Rough figures, taken from calculations and perturbed at random.

Question: For a nearest-neighbor $\mathrm{V_{N}}$–$\mathrm{Si_{B}}$ pair in h-boron nitride (P6$_{3}$/mmc) (remark: Si_B–v_N(0) has rearranged away from the named sites), what is the binding energy (positive if they attract) (between neutral defects) in approximate HSE06 hybrid DFT? Answer: 4.46 eV.
The predicted conduction offset (film less substrate) for BeO(11-20) (P6$_{3}$mc) on a SiO$_{2}$(101) (I-42d) substrate, using approximate r2SCAN+rVV10 with HSE06 band edges, is about 2.2 eV.
Note that the approximate HSE06 hybrid DFT binding energy (positive if they attract) (between neutral defects) for a nearest-neighbor $\mathrm{Si_{In}}$–$\mathrm{Al_{In}}$ pair in cubic diindium trioxide is 0.26 eV.
Density functional theory with approximate r2SCAN meta-GGA puts the top of the highest hop in which the guest moves for molybdenum-vacancy-assisted migration of molybdenum-site indium in bcc molybdenum at about 0.97 eV.
The approximate r2SCAN+rVV10 with HSE06 band edges data give the valence offset (film less substrate) for BaO(100) (Fm-3m) on a Ge(100) (Fd-3m) substrate as about -3.11 eV.
For reference, the approximate r2SCAN+rVV10 with HSE06 band edges electron barrier from the lower sheet into the upper for GaSe on MgPSe3 is 0.55 eV.
The approximate HSE06 hybrid DFT value of the conduction band offset (Si0.75Ge0.25 less Si) for the interface of Si0.75Ge0.25 on Si(110) (remark: the alloy is an ordered stand-in) is -0.04 eV.
The energy relative to the main interface site (in place of Si, in the third atomic layer of Si) for Mg_Ge or Mg_Si at the Ge/Si(110) interface (incorporated dose: 1.59x10^14 at/cm2), according to approximate r2SCAN meta-GGA, is 0.96 eV.
Method: approximate r2SCAN+rVV10 with HSE06 band edges; property: conduction offset (film less substrate); structure: SnTe(110) (Fm-3m) on an AlAs(110) (F-43m) substrate; value: -0.8 eV.
Density functional theory with approximate r2SCAN meta-GGA puts the migration barrier (along [0 0 1]) for P migration by the interstitial mechanism in Si2N2O (Cmc21, orthorhombic, charge -1) at 1.7 eV.
